an ML model of the study of adsorption in HSE06+D4 (starting from r2SCAN+rVV10's structures) predicts that the (101) surface plane of Cu2SnTe3 in Imm2 has an adsorption energy of COOH by HSE06+D4 of -0.6 eV.